Surrogate-model predictions

Task: estimate the estimated DFT-HSE06 result for a potassium–arsenic defect pair (K(Si)–As(Si)) in α-quartz silica (remark: shallow levels aren't counted).
Answer: transition level ε(0/+) measured from the VBM 1.22 eV

Task: estimate the estimated DFT-HSE06 result for a copper–hafnium defect pair (Cu(i)–Hf(Al)) in alpha-alumina (R-3c) (remark: shallow levels aren't counted).
Answer: transition level ε(0/+) measured from the VBM 6.1 eV

Task: estimate the ML-estimated DFT-HSE06 result for a beryllium–nitrogen defect pair (Be(i)–N(O)) in o-hafnium oxide (Pca21) (remark: shallow levels aren't counted).
Answer: transition level ε(3-/-) measured from the VBM 5.68 eV

Q: What does ML-DFT-HSE06 give for a lithium–rhenium defect pair (Li(i)–Re(Ga)) in gallium nitride (remark: shallow levels aren't counted)?
A: The transition level ε(3+/4+) measured from the VBM is 0.22 eV.

Q: What does ML-estimated DFT-HSE06 give for a nickel–chromium defect pair (Ni(i)–Cr(i)) in A-type lanthanum oxide (remark: shallow levels aren't counted)?
A: The transition level ε(0/+) measured from the VBM is 3.63 eV.

Q: What does ML-estimated DFT-HSE06 give for an oxygen–arsenic defect pair (O(Hf)–As(Hf)) in hafnon (hafnium silicate) (remark: shallow levels aren't counted)?
A: The acceptor ionization energy (-/0) is 3.34 eV.

Task: estimate the estimated DFT-HSE06 result for a carbon–chlorine defect pair (C(i)–Cl(Si)) in silicon (remark: shallow levels aren't counted).
Answer: transition level ε(0/+) measured from the VBM 1 eV

Q: What does ML-predicted DFT-HSE06 give for a nitrogen–indium defect pair (N(O)–In(Zr)) in monoclinic zirconia (P21/c) (remark: shallow levels aren't counted)?
A: The transition level ε(4+/6+) measured from the VBM is 0.33 eV.

Q: What does estimated DFT-HSE06 give for interstitial Co next to interstitial Li in β-Ga2O3 (C2/m) (remark: shallow levels aren't counted)?
A: The transition level ε(2+/3+) measured from the VBM is 2.13 eV.

Q: What does estimated DFT-HSE06 give for a nickel–copper defect pair (Ni(i)–Cu(Si)) in 3C-silicon carbide (remark: shallow levels aren't counted)?
A: The transition level ε(2-/-) measured from the VBM is 1.77 eV.

Q: What does ML-estimated DFT-HSE06 give for K on Zr's site next to Sb on Zr's site in HfZrO4 (Pc) (an ordered alloy) (remark: shallow levels aren't counted)?
A: The transition level ε(+/2+) measured from the VBM is 0.88 eV.